Au (110) [Fm-3m]/LaAlO3 (11-20) [R-3c] interface | ML-r2SCAN+rVV10 with HSE06 band edges (remark: this method failed a lab check) | Schottky barrier Φ_n 2.24 eV
TiW (110) [Fd-3m] [bcc (110)]/ZrSe2 (0001) [P-3m1] interface | ML-r2SCAN+rVV10 with HSE06 band edges (remark: this method failed a lab check) | Schottky barrier Φ_n 0.12 eV
Ru (10-10) [P63/mmc]/YScO3 (110) [Pnma] interface | ML-r2SCAN+rVV10 with HSE06 band edges (remark: this method failed a lab check) | Schottky barrier Φ_n 3.09 eV
Im-3m W(110) on Pmn21 AgCd2GaS4(100) | ML-r2SCAN+rVV10 with HSE06 band edges (remark: this method failed a lab check) | Schottky barrier Φ_n 0.18 eV
Pd5B2 (100) [C2/c]/LiO (0001) [P63/mmc] interface | ML-r2SCAN+rVV10 with HSE06 band edges (remark: this method failed a lab check) | Schottky barrier Φ_n 3.36 eV
Fm-3m Au(100) on Fd-3m ZnGa2O4(100), fit 4 | ML-r2SCAN+rVV10 with HSE06 band edges (remark: this method failed a lab check) | Schottky barrier Φ_n 0.76 eV
ScPd3 (100) [Pm-3m]/BaTiO3 (11-20) [R3m] interface | ML-r2SCAN+rVV10 with HSE06 band edges (remark: this method failed a lab check) | Schottky barrier Φ_n 0.23 eV
Ru (0001) [P63/mmc]/BP (110) [F-43m] interface | ML-r2SCAN+rVV10 with HSE06 band edges (remark: this method failed a lab check) | Schottky barrier Φ_n 1.18 eV
Co2MnGe (100) [Fm-3m]/ZnPdF6 (01-12) [R-3] interface | ML-r2SCAN+rVV10 with HSE06 band edges (remark: this method failed a lab check) | Schottky barrier Φ_n 0.71 eV
Im-3m Nb(110) on I-4 Cu2ZnSnS4(100) | ML-r2SCAN+rVV10 with HSE06 band edges (remark: this method failed a lab check) | Schottky barrier Φ_n 0.46 eV
IrO2 (101) [P42/mnm]/TlF (001) [Pbcm] interface, fit 2 | ML-r2SCAN+rVV10 with HSE06 band edges (remark: this method failed a lab check) | Schottky barrier Φ_n 1.28 eV
NbP (001) [I41md]/AlInN2 (010) [Pmc21] [wurtzite (10-10)] interface | ML-r2SCAN+rVV10 with HSE06 band edges (remark: this method failed a lab check) | Schottky barrier Φ_n 0.46 eV
LaCu2 (10-11) [P6/mmm]/ZrSe2 (0001) [P-3m1] interface | ML-r2SCAN+rVV10 with HSE06 band edges (remark: this method failed a lab check) | Schottky barrier Φ_n 0.15 eV
WSi2 (001) [I4/mmm]/BaSnO3 (100) [Pm-3m] interface, fit 2 | ML-r2SCAN+rVV10 with HSE06 band edges (remark: this method failed a lab check) | Schottky barrier Φ_n -0.57 eV
In (101) [I4/mmm]/Al2O3 (0001) [R-3c] interface | ML-r2SCAN+rVV10 with HSE06 band edges (remark: this method failed a lab check) | Schottky barrier Φ_n 4.55 eV
NbAs2 (20-1) [C2/m]/HfO2 (111) [Fm-3m] interface | ML-r2SCAN+rVV10 with HSE06 band edges (remark: this method failed a lab check) | Schottky barrier Φ_n 2.04 eV